# Neural-network predictions (not first-principles results)

1. Ba2 F1 O6 Rh1 (C2/m, monoclinic): ML-DFT-HSE06 estimated smallest valence-to-conduction band separation at the same k-point 1.58 eV
2. Fr3 Mg2 Na1 Sn2 (Pm, monoclinic): ML-DFT-HSE06 estimated smallest valence-to-conduction band separation at the same k-point 0.48 eV
3. In2UBr8 (C2/m): ML-r²SCAN+rVV10 estimated smallest valence-to-conduction band separation at the same k-point 0.95 eV
4. Bi1 Ga1 Ge1 O4 (Cmcm, orthorhombic): ML-DFT-HSE06 estimated smallest valence-to-conduction band separation at the same k-point 2.04 eV
5. Na2 O5 Pu1 Rb1 (Immm, orthorhombic): ML-DFT-HSE06 estimated smallest valence-to-conduction band separation at the same k-point 3.19 eV
6. Be1 Hg2 Mg1 Se4 (I-42m, tetragonal): ML-GW (G0W0 from r²SCAN) estimated smallest valence-to-conduction band separation at the same k-point 1.71 eV
7. Na2 O9 S2 V1 (P212121, orthorhombic): ML-r²SCAN+U estimated smallest valence-to-conduction band separation at the same k-point 2.21 eV
8. B1 O9 P2 Pb1 Zn1 (P-1, triclinic): ML-DFT-HSE06 estimated smallest valence-to-conduction band separation at the same k-point 2.63 eV
9. Ag2OF3 (P212121): ML-r²SCAN+U estimated smallest valence-to-conduction band separation at the same k-point 0.68 eV
10. Mg(OH)Br (Pnma): ML-GW (G0W0 from r²SCAN) estimated smallest valence-to-conduction band separation at the same k-point 7.14 eV
11. F1 Ga1 Pt2 Se5 (P-3m1, trigonal): ML-r²SCAN+rVV10 estimated smallest valence-to-conduction band separation at the same k-point 0.95 eV
12. Dy1 Li2 Lu1 Te4 (P2/m, monoclinic): ML-r²SCAN+rVV10 (remark: 4f levels left out) estimated smallest valence-to-conduction band separation at the same k-point 1.35 eV
13. H4 N2 O2 S3 (C2/c, monoclinic): ML-r²SCAN+rVV10 estimated smallest valence-to-conduction band separation at the same k-point 3.20 eV
14. Bi1 Rb1 Te2 (P63/mmc, hexagonal): ML-DFT-HSE06 estimated smallest valence-to-conduction band separation at the same k-point 1.69 eV
15. Al1 O4 V1 (Cc, monoclinic): ML-DFT-r2SCAN estimated smallest valence-to-conduction band separation at the same k-point 3.63 eV
16. Hf1 O6 Pb2 S1 (P21/c, monoclinic): ML-r²SCAN+U estimated smallest valence-to-conduction band separation at the same k-point 3.71 eV
17. Ni3B4O6F6 (I-43m): ML-DFT-HSE06 estimated smallest valence-to-conduction band separation at the same k-point 5.52 eV
18. Sc2HfO5 (C2/m): ML-r²SCAN+rVV10 estimated smallest valence-to-conduction band separation at the same k-point 4.40 eV
19. P2 Se5 (C2/c, monoclinic): ML-r²SCAN+rVV10 estimated smallest valence-to-conduction band separation at the same k-point 1.39 eV
20. Ag2 Ca1 F8 Zn1 (P-1, triclinic): ML-DFT-r2SCAN estimated smallest valence-to-conduction band separation at the same k-point 1.02 eV
21. Se3 Si4 Te5 (I-4c2, tetragonal): ML-DFT-HSE06 estimated smallest valence-to-conduction band separation at the same k-point 2.19 eV
22. Bi7RuAs8O28 (P1): ML-DFT-HSE06 estimated smallest valence-to-conduction band separation at the same k-point 2.36 eV
23. Rb8NaAg7Bi8Cl40 (C2): ML-HSEsol estimated smallest valence-to-conduction band separation at the same k-point 3.63 eV
24. Br1 Mg3 N1 O1 Se3 Y2 (P21/m, monoclinic): ML-r²SCAN+rVV10 estimated smallest valence-to-conduction band separation at the same k-point 2.64 eV
25. As6 Ge1 Nb3 O24 (R3, rhombohedral): ML-DFT-r2SCAN estimated smallest valence-to-conduction band separation at the same k-point 0.47 eV
26. Rb2TiO3 (P63): ML-r²SCAN+U estimated smallest valence-to-conduction band separation at the same k-point 4.47 eV
27. K2ZrSnSe4 (P2/m): ML-DFT-HSE06 estimated smallest valence-to-conduction band separation at the same k-point 0.54 eV
28. As1 N2 Rb1 Zn4 (P4/mmm, tetragonal): ML-DFT-r2SCAN estimated smallest valence-to-conduction band separation at the same k-point 0.48 eV
29. In1 Nb1 O5 Ra1 (C2/c, monoclinic): ML-DFT-r2SCAN estimated smallest valence-to-conduction band separation at the same k-point 3.13 eV
30. Au4 Cl24 Cs3 Ge8 Rb1 (C2/m, monoclinic): ML-DFT-r2SCAN estimated smallest valence-to-conduction band separation at the same k-point 2.59 eV
31. W9S17 (C2/m): ML-DFT-HSE06 estimated smallest valence-to-conduction band separation at the same k-point 1.52 eV
32. Ba2 Br5 Cs1 I1 Tl1 (P1, triclinic): ML-DFT-HSE06 estimated smallest valence-to-conduction band separation at the same k-point 4.75 eV